Estimates, from a fitted model

# ML-estimated formation enthalpy [eV/atom]; ML-estimated total thermal conductivity [W/(m K)]
SrZrTa$_2$O$_8$ (P2/c, No. 13) | -3.38 2.25
CeSi$_3$Ag$_7$F$_{22}$ | -2.61 0.74
Hf$_2$InAgO$_6$ | -2.74 2.72
LiNa$_2$V$_3$H$_2$O$_{10}$ | -2.15 1.93
Li$_3$Y$_3$Ge$_3$C$_2$ | -0.59 4.14
C2/m K2PtO3 | -1.26 3.68
Ga$_2$W (P6$_2$22, No. 180) | -0.02 11.9
MgCuSi2 | -0.12 30.7